Machine-learning estimates, not calculations

At the ML-predicted r2SCAN+rVV10 level, monoclinic CuAl (10-1)/tetragonal Zr2Ni (101) shows a work per unit area to separate the interface into two free surfaces of 3.57 J m⁻². According to ML-predicted r2SCAN+rVV10, cubic beryllium sulfide (110)/cubic indium phosphide (110) has a work per unit area to separate the interface into two free surfaces of 0.28 J m⁻². According to ML-predicted r2SCAN+rVV10, hexagonal Ta2GaC (0001)/orthorhombic Nb5B6 (010) has a work per unit area to separate the interface into two free surfaces of 4.87 J m⁻². At the ML-predicted r2SCAN+rVV10 level, B27-TiB (001)/cubic cobalt(II) oxide (100) (remark: this method failed a lab check: work of separation) shows a work per unit area to separate the interface into two free surfaces of 2.9 J m⁻². According to ML-predicted r2SCAN+rVV10, tetragonal CuAu (001)/Pu2C3-type yttrium sesquicarbide (100) has a work per unit area to separate the interface into two free surfaces of 2.59 J m⁻². According to ML-predicted r2SCAN+rVV10, rock-salt neodymium monotelluride (100)/B2 YAg (111) has a work per unit area to separate the interface into two free surfaces of 1.33 J m⁻². At the ML-predicted r2SCAN+rVV10 level, Pnma HfSi(001) on R-3c Al2O3(01-12) (remark: this method failed a lab check: work of separation) shows a work per unit area to separate the interface into two free surfaces of 1.02 J m⁻². At the ML-predicted r2SCAN+rVV10 level, Pm-3m YbIn(111) on Fd-3m LaRh2(111) shows a work per unit area to separate the interface into two free surfaces of 2.63 J m⁻². At the ML-predicted r2SCAN+rVV10 level, P4/mmm MnPt(101) on P4/mmm BaNb4O6(001) shows a work per unit area to separate the interface into two free surfaces of 1.7 J m⁻². According to ML-predicted r2SCAN+rVV10, Heusler Co2MnGe (110)/hexagonal Nb3S4 (10-10) has a work per unit area to separate the interface into two free surfaces of 1.98 J m⁻². According to ML-predicted r2SCAN+rVV10, rhombohedral alumina (01-12)/orthorhombic beryllium silicon nitride (010) has a work per unit area to separate the interface into two free surfaces of 3.52 J m⁻². According to ML-predicted r2SCAN+rVV10, P-3m1 PtSe2(0001) on I-42d AgGaS2(110) (remark: this method failed a lab check: work of separation) has a work per unit area to separate the interface into two free surfaces of 0.28 J m⁻². According to ML-predicted r2SCAN+rVV10, cubic HfW2 (110)/antiperovskite K3OI (100) (remark: this method failed a lab check: work of separation) has a work per unit area to separate the interface into two free surfaces of 2.39 J m⁻². According to ML-predicted r2SCAN+rVV10, orthorhombic scandium monosilicide (001)/M'-GdTaO4 (010) (remark: this method failed a lab check: work of separation) has a work per unit area to separate the interface into two free surfaces of 1.28 J m⁻². At the ML-predicted r2SCAN+rVV10 level, tetragonal niobium phosphide (001)/hexagonal hafnium (0001) shows a work per unit area to separate the interface into two free surfaces of 4.47 J m⁻². At the ML-predicted r2SCAN+rVV10 level, Pm-3m Mg3NF3(100) on Pbam PbZrO3(001) shows a work per unit area to separate the interface into two free surfaces of 2.56 J m⁻². According to ML-predicted r2SCAN+rVV10, P-3m1 AgScSe2(10-10) on I41/amd LuPO4(100) has a work per unit area to separate the interface into two free surfaces of 0.47 J m⁻². At the ML-predicted r2SCAN+rVV10 level, Cmcm YGe3(010) on I41/amd Sn(100) shows a work per unit area to separate the interface into two free surfaces of 1.87 J m⁻². According to ML-predicted r2SCAN+rVV10, fcc silver (111)/cubic scandium trialuminide (111) has a work per unit area to separate the interface into two free surfaces of 2.35 J m⁻². According to ML-predicted r2SCAN+rVV10, orthorhombic V3B4 (110)/cubic FeCo (110) has a work per unit area to separate the interface into two free surfaces of 4.48 J m⁻². At the ML-predicted r2SCAN+rVV10 level, bcc vanadium (110)/β-Mo2N (001) shows a work per unit area to separate the interface into two free surfaces of 4.97 J m⁻². According to ML-predicted r2SCAN+rVV10, hexagonal vanadium aluminum carbide (0001)/rhombohedral LiPb (10-11) has a work per unit area to separate the interface into two free surfaces of 2.76 J m⁻². According to ML-predicted r2SCAN+rVV10, cubic YPt3 (100)/tetragonal palladium sulfide (001) (remark: this method failed a lab check: work of separation) has a work per unit area to separate the interface into two free surfaces of 2.38 J m⁻². According to ML-predicted r2SCAN+rVV10, Cmcm SrSn(001) on Pnnm OsP2(001) (remark: this method failed a lab check: work of separation) has a work per unit area to separate the interface into two free surfaces of 1.84 J m⁻². At the ML-predicted r2SCAN+rVV10 level, cubic potassium zinc fluoride (110)/tetragonal silver aluminum sulfide (101) shows a work per unit area to separate the interface into two free surfaces of 1.07 J m⁻². According to ML-predicted r2SCAN+rVV10, cubic ZrIr3 (100)/cubic ZrMo2 (111) has a work per unit area to separate the interface into two free surfaces of 6.21 J m⁻². According to ML-predicted r2SCAN+rVV10, tetragonal gold(I) iodide (001)/hexagonal SrAs (10-10) has a work per unit area to separate the interface into two free surfaces of 0.58 J m⁻². According to ML-predicted r2SCAN+rVV10, the interface between chromium (110) and rock salt-structured niobium carbide (110) (remark: this method has passed no lab check, and failed one on pairs that react) has a reversible work per unit area to separate the interface into two free surfaces of 4.35 J m⁻². According to ML-predicted r2SCAN+rVV10, cubic actinium dihydride (111)/silica (001) [P41212] (remark: this method failed a lab check: work of separation) has a work per unit area to separate the interface into two free surfaces of 2.3 J m⁻². According to ML-predicted r2SCAN+rVV10, Pm-3m NiAl(110) on Pm-3m BaSnO3(100) (remark: this method failed a lab check: work of separation) has a work per unit area to separate the interface into two free surfaces of 2.1 J m⁻². At the ML-predicted r2SCAN+rVV10 level, tetragonal Ti5Se4 (110)/hexagonal strontium (10-10) shows a work per unit area to separate the interface into two free surfaces of 1.23 J m⁻². According to ML-predicted r2SCAN+rVV10, B2 VTc (110)/chalcopyrite zinc tin antimonide (110) (remark: this method failed a lab check: work of separation) has a work per unit area to separate the interface into two free surfaces of 2.44 J m⁻².